Neural-network predictions for possibly hypothetical materials (not first-principles results)

ML-r2SCAN+rVV10 with HSE06 band edges gives ML BiOCl/PdTe2 (remark: this method failed a lab check) a barrier height ΦBn of 0.11 eV.
ML-r2SCAN+rVV10 with HSE06 band edges gives ML PtTe2/PdBi2 (remark: this method failed a lab check) a barrier height ΦBn of 0.54 eV.
ML-r2SCAN+rVV10 with HSE06 band edges predicts that ML α-In2Se3 (tetrahedral In down)/Td-WTe2 (remark: this method failed a lab check) has a barrier height ΦBn of 0.74 eV.
ML-r2SCAN+rVV10 with HSE06 band edges gives ML PdS2/VSe2 (remark: this method failed a lab check) a barrier height ΦBn of 1.17 eV.
ML-r2SCAN+rVV10 with HSE06 band edges predicts that ML GaS/Ru(10-10) (remark: this method failed a lab check) has a barrier height ΦBn of 0.90 eV.
ML-r2SCAN+rVV10 with HSE06 band edges predicts that ML Sb2Te3/NiSi2(110) (remark: this method failed a lab check) has a barrier height ΦBn of -0.12 eV.
ML-r2SCAN+rVV10 with HSE06 band edges gives monolayer GeSe on Ir(100) (remark: this method failed a lab check) a barrier height ΦBn of 0.72 eV.
ML-r2SCAN+rVV10 with HSE06 band edges gives ML GeS/Re(0001) (remark: this method failed a lab check) a barrier height ΦBn of 0.96 eV.
ML-r2SCAN+rVV10 with HSE06 band edges predicts that monolayer ZrS3 on TaSe2 (remark: this method failed a lab check) has a barrier height ΦBn of 0.93 eV.
ML-r2SCAN+rVV10 with HSE06 band edges gives ML ZrNCl/RhTe2 (remark: this method failed a lab check) a barrier height ΦBn of 0.50 eV.
ML-r2SCAN+rVV10 with HSE06 band edges gives ML SnSe/Au(100) (remark: this method failed a lab check) a barrier height ΦBn of 0.85 eV.
ML-r2SCAN+rVV10 with HSE06 band edges predicts that ML Bi2Te3/Tl(10-10) (remark: this method failed a lab check) has a barrier height ΦBn of -0.81 eV.
ML-r2SCAN+rVV10 with HSE06 band edges gives ML ZrNCl/TiS2 (remark: this method failed a lab check) a barrier height ΦBn of 1.37 eV.
ML-r2SCAN+rVV10 with HSE06 band edges gives monolayer MoSi2N4 on Cd(0001) (remark: this method failed a lab check) a barrier height ΦBn of 0.08 eV.
ML-r2SCAN+rVV10 with HSE06 band edges predicts that ML SnSe/TaC(100) (remark: this method failed a lab check) has a barrier height ΦBn of 0.36 eV.
ML-r2SCAN+rVV10 with HSE06 band edges predicts that ML PbI2/Ag(100) (remark: this method failed a lab check) has a barrier height ΦBn of -0.25 eV.
ML-r2SCAN+rVV10 with HSE06 band edges gives ML BiOBr/Bi(01-12) (remark: this method failed a lab check) a barrier height ΦBn of -0.34 eV.
ML-r2SCAN+rVV10 with HSE06 band edges predicts that ML PtSe2/1T-TaSe2 (remark: this method failed a lab check) has a barrier height ΦBn of 0.86 eV.
ML-r2SCAN+rVV10 with HSE06 band edges gives ML ZrS3/NbS2 (remark: this method failed a lab check) a barrier height ΦBn of 1.46 eV.
ML-r2SCAN+rVV10 with HSE06 band edges predicts that ML MoTe2/graphite (remark: this method failed a lab check) has a barrier height ΦBn of 0.85 eV.
ML-r2SCAN+rVV10 with HSE06 band edges gives ML BiOCl/Pd(110) (remark: this method failed a lab check) a barrier height ΦBn of 0.01 eV.
ML-r2SCAN+rVV10 with HSE06 band edges predicts that ML MoTe2/Ag(111) (remark: this method failed a lab check) has a barrier height ΦBn of 0.42 eV.
ML-r2SCAN+rVV10 with HSE06 band edges predicts that ML MoSe2/NbC(100) (remark: this method failed a lab check) has a barrier height ΦBn of 0.30 eV.
ML-r2SCAN+rVV10 with HSE06 band edges gives ML ZrNCl/PdBi2 (remark: this method failed a lab check) a barrier height ΦBn of 0.14 eV.